Estimates from a network trained on simulations:

Q: What does ML-r²SCAN+rVV10 give for RuC₄O₄ (Ibam, orthorhombic)?
A: The K/G is 2.8.

Task: estimate the ML-r2SCAN result for HfSc2In (P4/mmm).
Answer: K/G 1.6

Q: What does ML-r2SCAN give for TiMn₂Ge₂ (I4/mmm, tetragonal)?
A: The K/G is 2.3.

Q: What does ML-r²SCAN+rVV10 give for ordered Ca₀.₂Sr₀.₈S (I4/mmm, tetragonal)?
A: The K/G is 1.5.

Q: What does ML-r2SCAN give for Ca₃Rh₇Ge₂ (R3̄m, rhombohedral)?
A: The K/G is 2.5.

Task: estimate the ML-r2SCAN result for LaNiIrSn2 (P4/nmm).
Answer: K/G 2.3

Task: estimate the ML-r2SCAN result for Fe₄Pd₂Ir₃ (C2/m, monoclinic).
Answer: K/G 2.6

Q: What does ML-r2SCAN give for Ba6Sc15Al10Ga9 (Cm)?
A: The K/G is 1.5.